## CuPd(110) deposited on MnP-type iridium monosilicide (010)
ML-r²SCAN+rVV10 results
remark: this method failed a lab check
work of separation: 3.73 J/m²

## rhodium(001) deposited on CrB-type vanadium monoboride (101)
ML-r²SCAN+rVV10 results
remark: this method failed a lab check
work of separation: 5.23 J/m²

## Rh(111) on MoB(112) (α-MoB structure)
ML-r²SCAN+rVV10 results
remark: this method failed a lab check
work of separation: 4.86 J/m²

## rhodium(001) deposited on tungsten carbide-type molybdenum monocarbide (10−11)
ML-r²SCAN+rVV10 results
remark: this method failed a lab check
work of separation: 4.94 J/m²

## scandium trialuminide (111) deposited on Ta-terminated CuAl2-type ditantalum boride (001)
ML-r²SCAN+rVV10 results
remark: this method failed a lab check
work of separation: 3.76 J/m²

## Au(001) on C-ended W2C(110) (ζ-Fe2N structure)
ML-r²SCAN+rVV10 results
remark: this method failed a lab check
work of separation: 2.36 J/m²

## cadmium(0001) deposited on fluorite-type calcium fluoride (110)
ML-r²SCAN+rVV10 results
remark: this method failed a lab check
work of separation: 0.41 J/m²

## palladium(001) deposited on tantalum nitride (11−20) (ε-TaN type)
ML-r²SCAN+rVV10 results
remark: this method failed a lab check
work of separation: 2.69 J/m²

## cobalt aluminide (110) deposited on X1 oxyorthosilicate-type lanthanum oxyorthosilicate (−101)
ML-r²SCAN+rVV10 results
remark: this method failed a lab check
work of separation: 1.09 J/m²

## Fe(110) on TaSi2(10−11) (C40 structure)
ML-r²SCAN+rVV10 results
remark: this method failed a lab check
work of separation: 4.01 J/m²

## Sn(100) on ZrC(110) (rock salt structure)
ML-r²SCAN+rVV10 results
remark: this method failed a lab check
work of separation: 2.70 J/m²

## barium(110) deposited on rhombohedral oxyfluoride-type yttrium oxyfluoride (0001)
ML-r²SCAN+rVV10 results
remark: this method failed a lab check
work of separation: 0.40 J/m²

## nickel(001) deposited on B-type pentoxide-type niobium pentoxide (110)
ML-r²SCAN+rVV10 results
remark: this method failed a lab check
work of separation: 1.52 J/m²

## gallium(010) deposited on pseudobrookite-type tantalum(V) nitride (110)
ML-r²SCAN+rVV10 results
remark: this method failed a lab check
work of separation: 1.22 J/m²

## Cu3Au(111) deposited on rock salt-type zirconium nitride (001)
ML-r²SCAN+rVV10 results
remark: this method failed a lab check
work of separation: 2.39 J/m²

## rhodium(111) deposited on anti-CdI2-type diniobium carbide (0001)
ML-r²SCAN+rVV10 results
remark: this method failed a lab check
work of separation: 6.06 J/m²

## nickel(111) deposited on Si-terminated X1 oxyorthosilicate-type lanthanum oxyorthosilicate (010)
ML-r²SCAN+rVV10 results
remark: this method failed a lab check
work of separation: 1.09 J/m²

## Rh(001) on NiSi2(111) (fluorite structure)
ML-r²SCAN+rVV10 results
remark: this method failed a lab check
work of separation: 4.72 J/m²

## yttrium(0001) deposited on lithiophosphate-type lithium phosphate (010)
ML-r²SCAN+rVV10 results
remark: this method failed a lab check
work of separation: 0.85 J/m²

## Ga(010) on Ni2Si(100) (Co2Si structure)
ML-r²SCAN+rVV10 results
remark: this method failed a lab check
work of separation: 2.67 J/m²

## silver(111) deposited on spinel-type zinc gallate (001)
ML-r²SCAN+rVV10 results
remark: this method failed a lab check
work of separation: 0.95 J/m²

## zinc(0001) deposited on molybdenum disilicide-type molybdenum disilicide (101)
ML-r²SCAN+rVV10 results
remark: this method failed a lab check
work of separation: 1.85 J/m²

## Sb(0001) on OsO2(110) (rutile structure)
ML-r²SCAN+rVV10 results
remark: this method failed a lab check
work of separation: 1.28 J/m²

## hafnium(0001) deposited on W-terminated tungsten carbide-type tungsten carbide (0001)
ML-r²SCAN+rVV10 results
remark: this method failed a lab check
work of separation: 4.78 J/m²

## cobalt aluminide (110) deposited on Si-terminated W5Si3-type pentamolybdenum trisilicide (110)
ML-r²SCAN+rVV10 results
remark: this method failed a lab check
work of separation: 3.50 J/m²

## copper(111) deposited on Nb-terminated 211 MAX-type Nb2AlC(0001)
ML-r²SCAN+rVV10 results
remark: this method failed a lab check
work of separation: 4.31 J/m²

## titanium aluminide (101) deposited on rock salt-type niobium carbide (110)
ML-r²SCAN+rVV10 results
remark: this method failed a lab check
work of separation: 4.42 J/m²

## V(110) on OsO2(101) (rutile structure)
ML-r²SCAN+rVV10 results
remark: this method failed a lab check
work of separation: 5.37 J/m²

## iridium(001) deposited on rhombohedral oxyfluoride-type yttrium oxyfluoride (0001)
ML-r²SCAN+rVV10 results
remark: this method failed a lab check
work of separation: 0.56 J/m²

## vanadium(110) deposited on germanium dioxide (100) (rutile type)
ML-r²SCAN+rVV10 results
remark: this method failed a lab check
work of separation: 4.19 J/m²

## Zn(0001) on WO3(−101) (monoclinic tungsten trioxide structure)
ML-r²SCAN+rVV10 results
remark: this method failed a lab check
work of separation: 0.50 J/m²

## CoAl(110) on B-ended NbB2(0001) (aluminium diboride structure)
ML-r²SCAN+rVV10 results
remark: this method failed a lab check
work of separation: 3.96 J/m²